Surrogate-model predictions for real and hypothetical materials:

We ran ML-HSE06 with spin-orbit coupling on Cs8CaSe5 in R-3m and found that its predicted band-gap energy is 2.56 eV. When amorphous silicon aluminum magnesium oxide (Si0.52Al0.42Mg0.06O1.73) is calculated with ML-r²SCAN+rVV10 (remark: a learned potential made the glass), the elastic modulus (E) is 90 GPa. When Pnma Sb2Se3(101) on C2/m Ga2O3(100) is calculated with ML-r²SCAN+rVV10 (remark: this method failed a lab check), the work of separation (WoS) is 0.26 J/m². We ran ML-r²SCAN on Cu5Au7 in C2/m and found that its E_f is -0.02 eV/atom. When amorphous silicon tantalum oxide (Si0.53Ta0.47O2.235) is calculated with ML-r²SCAN (remark: a learned potential made the glass), the energy of formation per atom is -2.92 eV/atom. We ran ML-r²SCAN+rVV10 on the (001) facet of Ba2Sr2Ca3Al2Te10 in Fddd and found that its IP is 4.58 eV. We ran ML-HSE on the (112) facet of EuMoO4Cl in P-1 (from the bulk band edges) and found that its IP is 8.83 eV. We ran ML-HSE06+SOC on the interface of In0.25Al0.75As with In0.25Ga0.75P on a (001) InP substrate (remark: this method failed a lab check) and found that its valence band discontinuity ΔE_v (positive if higher in In0.25Al0.75As) is -0.19 eV. We ran ML-r²SCAN+rVV10 on a-B30.1Si5.6Ta4.4O44.9N15 (remark: a learned potential made the glass) and found that its elastic modulus (E) is 63 GPa. We ran ML-r²SCAN+rVV10 with HSE06 band edges on ML MoS2 in contact with TiC(100) (remark: this method failed a lab check) and found that its electron barrier height is 0.49 eV. When the (103) facet of ThWSn2 in Pnma is calculated with ML-r²SCAN+rVV10, the workfunction is 4.01 eV. We ran ML-LDA on Ag3Tl in P63/mmc and found that its modulus of rigidity (G) is 23.4 GPa. We ran ML-r²SCAN on the (001) facet of Y3Sn15SbTe14 in P4 and found that its specific surface energy is 0.19 J/m². When the As self-interstitial in TlGa11As12 in P3m1 (in the growth that favours it most) is calculated with ML-r²SCAN+rVV10 with HSE06 band edges (remark: further charges may be stable), the formation energy with the Fermi level at midgap is 3.05 eV. When the ZrH–AlGaN2(000-1) interface is calculated with ML-r²SCAN with HSE06 band edges (remark: this method failed a lab check), the electron barrier height is 1.45 eV. We ran ML-DD-RSH-CAM with spin-orbit coupling on KAl2PSe2 in P-4m2 and found that its predicted band-gap energy is 3.07 eV. We ran ML-r²SCAN on the (001) facet of La4Pd3Cu in Pmm2 and found that its specific surface energy is 0.72 J/m². We ran ML-r²SCAN+rVV10 with HSE06 band edges on R-3c GaF3(11-20) on R3m MoS2(0001) and found that its valence band discontinuity ΔE_v (positive if higher in GaF3) is -6.49 eV. We ran an ML model of a dielectric-dependent hybrid+SOC on β-Al1.25In0.25Ga0.5O3/β-In0.25Ga1.75O3 on β-AlIn0.25Ga0.75O3(001) (remark: this method failed a lab check) and found that its valence band discontinuity ΔE_v (positive if higher in β-Al1.25In0.25Ga0.5O3) is -0.24 eV. When amorphous Si63Lu20Cu17 oxide is calculated with ML-r²SCAN+rVV10 (remark: a learned potential made the glass), the ΔE_form is -2.93 eV/atom. We ran ML-HSE06+SOC on InP/In0.375Ga0.625P on InP(001) (remark: this method failed a lab check) and found that its valence band discontinuity ΔE_v (positive if higher in InP) is -0.25 eV. When the (010) facet of Hf2ZrNi3PdAs4 in Pm is calculated with ML-r²SCAN, the workfunction is 4.30 eV. When MgMnI4 in P21/c is calculated with ML-r²SCAN+U and HSE06, the ε(0) is 7.8. We ran ML-r²SCAN on the (11-21) facet of Ti6P in P-31m and found that its workfunction is 3.89 eV. We ran ML-r²SCAN+rVV10 with HSE06 band edges on the TiAl3(101) (I4/mmm)/HfO2(11-1) (P21/c) interface (remark: this method failed a lab check) and found that its electron barrier height is 1.33 eV. When amorphous In85Sn15 oxide is calculated with ML-r²SCAN+rVV10 (remark: a learned potential made the glass), the elastic modulus (E) is 111 GPa. We ran ML-r²SCAN+rVV10 on the Hf(0001)/Ta2C(01−12) (anti-CdI2 structure) interface (remark: this method failed a lab check) and found that its interfacial cleavage energy is 4.10 J/m². When Na4BrCl3 in Pm-3m is calculated with ML-r²SCAN, the bulk elastic modulus is 25.4 GPa. We ran ML-r²SCAN on a-Si30.3Al8.5O36.7N24.5 (remark: a learned potential made the glass) and found that its energy of formation per atom is -2.11 eV/atom. When BaSn4Te3S6 in P-1 is calculated with ML-r²SCAN+rVV10 (remark: without LO-TO splitting), the top zone-centre optical mode is 331 cm⁻¹. When I41/a SrWO4(101) on Ima2 Ba2In2O5(100) is calculated with ML-r²SCAN+rVV10 with HSE06 band edges, the valence band discontinuity ΔE_v (positive if higher in SrWO4) is -2.61 eV. We ran ML-r²SCAN on Mn2Co2IrPtAl2 in P-4m2 and found that its modulus of rigidity (G) is 98 GPa.